Output of a DFT surrogate for real and hypothetical materials (not first-principles results)

orthorhombic Li₃Sb₇O₉S₃ (Pca2₁) was studied in ML-r2SCAN shifted to the HSE06 gap, where its birefringence at 589 nm equals 0.179. monoclinic Sm₂B₂TeO₅ (C2) was studied in ML-r2SCAN shifted to the HSE06 gap, where its efficiency of an ideal solar cell 0.5 μm thick by direct absorption equals 2.1 %.